# Values estimated by a neural network for known or invented materials

compound & space group & case & method & remark & result \\
\hline
Ba3Al2As4 & Pnma & (110) surface & ML-r2SCAN & - & specific surface energy 0.60 J/m^2 \\
Cu3Au(111) on B-ended TiB2(0001) (aluminium diboride structure) & - & - & ML-r2SCAN+rVV10 & this method failed a lab check & work of separation 3.57 J/m^2 \\
Mn9AlGa5Co7Ag6 & P3m1 & - & ML-r2SCAN & - & plasma energy ħω_p 3.78 eV \\
RhGeTe & Pbca & N on Te's site & ML-HSE06 & further charges may be stable & (0/-1) acceptor level above the valence band 0.29 eV \\
PuCoSb & F4̄3m & interstitial plutonium & ML-HSE06 & further charges may be stable & (+1/0) donor level above the valence band 0.65 eV \\
Be₂AlO₂N & P3̄m1 & - & ML-r2SCAN & - & heat of formation -2.41 eV per atom \\
cubic Fe(110)/hexagonal AlN(112̄0) stack, lattice match 2 & - & - & ML-r2SCAN+rVV10 with HSE06 band edges & this method failed a lab check & barrier height ΦBn 2.65 eV \\
SrMg₅Bi₄ & P3̄m1 & - & ML-r2SCAN and r2SCAN+rVV10 & - & static dielectric constant κ 23.0 \\
C2H3CuN4S & P21/c & (001) surface & ML-r2SCAN+rVV10 & - & specific surface energy 0.29 J/m^2 \\
Ba6Sb2AsN & P21/c & - & ML-r2SCAN+rVV10 & - & effective mass of electrons 0.49 m0 \\
SrGe on GaAs(110) & - & - & ML-r2SCAN with HSE06 band edges & this method failed a lab check & barrier height ΦBn 0.51 eV \\
monolayer GeS on Cu(111) & - & - & ML-r2SCAN+rVV10 & - & unrelaxed work of separation W_sep 1.14 J/m^2 \\